yttrium sesquiselenide (space group Fddd), migration of the Y interstitial, ion charge: 3, path: the easiest by ML-HSE06 on a learned potential's paths => migration barrier 2.14 eV
ordered Ba0.5Sr0.5Au2O4 (space group I-4), migration of the Ba vacancy, ion charge: 2, path: the easiest by ML-r²SCAN on a learned potential's paths => migration barrier 2.55 eV
Cs2LiCoCl6 (space group Immm), migration of the Li interstitial, ion charge: 1, path: the easiest by ML-r²SCAN+U+rVV10 on a learned potential's paths => migration barrier 0.42 eV
Sr3Cu4Ga2 (space group C2/m), Sr migration by the interstitial mechanism, path: the easiest by ML-r²SCAN on a learned potential's paths => migration barrier 0.33 eV
Ag2ZnGeS4 (space group I-42m), migration of the Ag vacancy, ion charge: 1, path: the easiest by ML-HSE06 on a learned potential's paths => migration barrier 0.57 eV
Cs2MnTiSe4 (space group Fddd), migration of the Mn vacancy, ion charge: 1, path: the easiest by ML-r²SCAN on a learned potential's paths => migration barrier 0.97 eV
TaMn7 (space group P-6m2), migration of the Mn vacancy, path: the easiest by ML-r²SCAN on a learned potential's paths => migration barrier 0.78 eV
NbCo3 (space group Pm-3m), Co migration by the vacancy mechanism, path: the easiest by ML-r²SCAN on a learned potential's paths => migration barrier 1.41 eV
Y2O3 (space group P-3m1), O migration by the vacancy mechanism, charge: -2, path: the easiest by ML-r²SCAN on a learned potential's paths => migration barrier 0.54 eV
ordered La2BiAs0.5P0.5 (space group P2/m), migration of the Bi interstitial, path: the easiest by ML-r²SCAN+rVV10 on a learned potential's paths => migration barrier 0.58 eV
HoMo2Ga4 (space group I4/mmm), migration of the Ga interstitial, path: the easiest by ML-r²SCAN on a learned potential's paths => migration barrier 0.47 eV
lead monoxide (space group F-43m), migration of the Pb vacancy, ion charge: 2, path: the easiest by ML-r²SCAN on a learned potential's paths => migration barrier 0.71 eV